Estimates for ideal, clean interfaces

According to ML-predicted r2SCAN+rVV10, I41md TaAs(001) on Pnma NiSi(001) has an interface separation energy of 4.5 J/m2. According to ML-predicted r2SCAN+rVV10, cubic aluminum phosphide (100)/rhombohedral molybdenum disulfide (0001) has an interface separation energy of 0.4 J/m2. According to ML-predicted r2SCAN+rVV10, calcium(111)/SrVO₃(110) (remark: this method has passed no lab check, and failed one on pairs that react) has a work of interfacial separation per unit area of 1.9 J/m2. At the ML-predicted r2SCAN+rVV10 level, hexagonal Nb₃S₄(10-10)/hcp osmium(0001) shows an interface separation energy of 2.5 J/m2. At the ML-predicted r2SCAN+rVV10 level, cubic scandium arsenide (100)/cubic LaRu₂(110) shows an interface separation energy of 2.3 J/m2. According to ML-predicted r2SCAN+rVV10, cubic PdCu₃(110)/hexagonal Ti₃Se₄(10-10) has an interface separation energy of 2 J/m2. At the ML-predicted r2SCAN+rVV10 level, cubic YPd₃(100)/NaCl-type ThGe(100) shows an interface separation energy of 3 J/m2. At the ML-predicted r2SCAN+rVV10 level, Pm-3m YZn(100) on I4/mcm Ta2Ni(211) shows an interface separation energy of 3.6 J/m2. According to ML-predicted r2SCAN+rVV10, orthorhombic nickel germanide (001)/L21 Co₂FeAl(111) has an interface separation energy of 3.8 J/m2. According to ML-predicted r2SCAN+rVV10, α-W(110)/rhombohedral bismuth ferrite (11-20) (remark: this method failed a lab check: work of separation) has an interface separation energy of 3.3 J/m2. According to ML-predicted r2SCAN+rVV10, fcc copper(100)/cubic trivanadium silicide (100) has an interface separation energy of 3.6 J/m2. At the ML-predicted r2SCAN+rVV10 level, trigonal aluminum phosphate (10-10)/titanium dioxide (100) (P4₂/mnm) shows an interface separation energy of 1 J/m2. At the ML-predicted r2SCAN+rVV10 level, trigonal Ni₂In₃(01-11)/fcc copper(111) shows an interface separation energy of 2.4 J/m2. According to ML-predicted r2SCAN+rVV10, α-Pt₂Si(100)/hcp osmium(0001) has an interface separation energy of 4.2 J/m2. According to ML-predicted r2SCAN+rVV10, CrB-type nickel monoboride (010)/rhombohedral molybdenum diboride (10-11) has an interface separation energy of 3.7 J/m2. At the ML-predicted r2SCAN+rVV10 level, orthorhombic niobium monoboride (001)/orthorhombic barium zinc oxysulfide (010) (remark: this method failed a lab check: work of separation) shows an interface separation energy of 1 J/m2. At the ML-predicted r2SCAN+rVV10 level, hexagonal Nb₃Te₄(10-10)/perovskite gadolinium orthogallate (001) (remark: this method failed a lab check: work of separation) shows an interface separation energy of 1.3 J/m2. At the ML-predicted r2SCAN+rVV10 level, rhombohedral RbLaO₂(10-14)/orthorhombic strontium stannate (001) shows an interface separation energy of 0.8 J/m2. According to ML-predicted r2SCAN+rVV10, CsCl-type SmRh(111)/pyrite-type palladium diarsenide (111) has an interface separation energy of 3.3 J/m2. According to ML-predicted r2SCAN+rVV10, cubic Ni₃Ge(100)/monoclinic lutetium niobate (110) (remark: this method failed a lab check: work of separation) has an interface separation energy of 1.6 J/m2. According to ML-predicted r2SCAN+rVV10, hexagonal titanium(10-10)/rhombohedral Bi₂Te₂Se(0001) (remark: this method failed a lab check: work of separation) has an interface separation energy of 2.4 J/m2. At the ML-predicted r2SCAN+rVV10 level, cubic Li₂AgSb(110)/perovskite lanthanum rhodate (001) shows an interface separation energy of 1.7 J/m2. At the ML-predicted r2SCAN+rVV10 level, Cmcm Y3Ge4(001) on P6/mmm AlB2(0001) shows an interface separation energy of 2.3 J/m2. At the ML-predicted r2SCAN+rVV10 level, cubic lanthanum tristannide (111)/MAX-phase Zr₂InN(0001) shows an interface separation energy of 3.3 J/m2.